YGa3O6 (P2/c), (010) surface, from the bulk band edges
functional: ML-r2SCAN meta-GGA
ionization potential (IP): 7.6 eV

strontium scandium telluride Sr3Sc2Te6 (Aem2), (110)-oriented surface, from the bulk band edges
functional: ML-r2SCAN meta-GGA
ionization potential (IP): 4.8 eV

actinium titanium oxide Ac2TiO5 (P21/c), (11-1)-oriented surface, from the bulk band edges
functional: ML-HSE06 hybrid DFT
ionization potential (IP): 6.6 eV

Ba3Ga10SiO20 (C2/m), (001) surface, from the bulk band edges
functional: ML-HSE06 hybrid DFT
ionization potential (IP): 7.3 eV

CaO2 (calcium peroxide) (P3121), (01-12)-oriented surface, from the bulk band edges
functional: ML-r2SCAN+rVV10
ionization potential (IP): 5.0 eV

C13H23ClO (P21), (401) surface, from the bulk band edges
functional: ML-HSE06 hybrid DFT
ionization potential (IP): 6.1 eV

Al2GeO5(1-31) (P-1), from the bulk band edges
functional: ML-HSE06 hybrid DFT
ionization potential (IP): 9.0 eV

magnesium zinc selenide MgZnSe2 (Pmc21), (100)-oriented surface, from the bulk band edges
functional: ML-r2SCAN meta-GGA
ionization potential (IP): 6.3 eV